| crystal | functional | remark | energy of formation [eV atom⁻¹] |
|---|---|---|---|
| amorphous As18Si5Se54Te23 | ML-r²SCAN+D3 | a learned potential made the glass | -0.02 |
| Ga12Ge22Te66 glass | ML-r²SCAN+D3 | a learned potential made the glass | -0.04 |
| amorphous As24Ge25S41Te10 | ML-r²SCAN+D3 | a learned potential made the glass | -0.10 |
| amorphous Si97Mg3 oxynitride with 8% N | ML-r2SCAN | a learned potential made the glass | -2.72 |
| Te0.7Sc0.3OxNy glass (N/(N+O) = 0.33) | ML-r2SCAN | a learned potential made the glass | -1.50 |
| AlOxNy glass (N/(N+O) = 0.3) | ML-r2SCAN | a learned potential made the glass | -2.47 |
| Si0.6Mg0.4OxNy glass (N/(N+O) = 0.32) | ML-r2SCAN | a learned potential made the glass | -2.28 |
| Sb9Si25Te66 glass | ML-r²SCAN+D3 | a learned potential made the glass | 0.01 |